Estimated by a model fitted to DFT

When Ni2Si(100)/TaSb2(20-1) is calculated with ML-estimated r2SCAN+rVV10, the work of separation W_sep is 2.57 J m⁻².
We ran ML-estimated r2SCAN+rVV10 on Ir(100)/LaNbO4(010) (remark: this method failed a lab check: work of separation) and found that its work of separation W_sep is 1.13 J m⁻².
When NdOBr(001)/Ba2MgWO6(100) is calculated with ML-estimated r2SCAN+rVV10, the work of separation W_sep is 0.43 J m⁻².
We ran ML-estimated r2SCAN+rVV10 on hexagonal MoS2(0001)/CeO2(111) and found that its work of separation W_sep is 0.42 J m⁻².
We ran ML-estimated r2SCAN+rVV10 on Cmcm NiB(110) on Pnma NiSi(011) and found that its work of separation W_sep is 3 J m⁻².
When ScAl3(100)/Na(100) is calculated with ML-estimated r2SCAN+rVV10, the work of separation W_sep is 1.03 J m⁻².
We ran ML-estimated r2SCAN+rVV10 on NiBr2(0001)/BaMg2Sb2(0001) and found that its work of separation W_sep is 0.33 J m⁻².
When C2/m NbTe2(10-1) on Pm-3m TiRu(110) is calculated with ML-estimated r2SCAN+rVV10, the work of separation W_sep is 1.9 J m⁻².